These calculated values have been blurred a little, so none is exact

- wurtzite GaN, P-on-N substitution paired with one Ca atom in place of a host Ga atom at nearest-neighbour distance: approximate HSE06 (remark: Ca_Ga–P_N(+5) can rearrange into a lower defect; Ca_Ga–P_N(+5) may not be converged; Ca_Ga–P_N can rearrange into a lower defect) transition level above valence band (+5/+1) 0.1 eV
- monoclinic HfO2 [P21/c], single Ca atom replacing Hf with S occupying one O site as its nearest neighbour: approximate HSE06 transition level above valence band (0/-2) 2.72 eV